Estimates, from a fitted model

Columns: ML-estimated electron affinity EA [eV]; ML-estimated formation energy [eV atom⁻¹]; ML-estimated thermal conductivity [W/(cm K)]; ML-estimated fundamental gap [eV]
As₀.₃₆P₀.₆₄: 4.00 -0.04 0.136 0.25
CeTe₀.₉₂₅Se₀.₉₂₅: 3.99 -1.78 0.0164 0.63
S₀.₄O₀.₆: 3.61 -1.07 0.0358 3.5
Ca₃GaP₃: 2.71 -1.15 0.0247 1.4
Li3Sn2F7: 2.05 -2.71 0.0140 4.5
Zn₀.₆₈Cd₂.₃₂P₂: 3.96 -0.24 0.0225 0.8
Ge₀.₉₅₉₅Sn₀.₀₅₀₅Te: 4.25 -0.21 0.0146 0.64
K2BaGeS4: 2.53 -1.49 0.0124 3.8
Na₄Sb₂Se₇Zn₂: 3.49 -0.81 0.0065 1.9
AgC₄N₄Na₃O₄: 1.92 -0.77 0.0153 3.9
Na0.94K0.06F: -0.16 -2.98 0.090 10.8
Cl₁₂Cr₂Cs₃P: 3.63 -1.60 0.0060 2.3
H₈C₂OS₂Br₂N₄: 2.76 -0.18 0.0113 3.9
Al₂Ba₂Mg₂Se₇: 2.60 -1.63 0.0079 3.2
S₀.₉₉₅Se₀.₀₀₅: 3.57 -0.02 0.0190 2.7
Tb₃Mg₀.₅Si₀.₉₄Sn₀.₀₆S₇: 3.51 -1.89 0.0101 2.6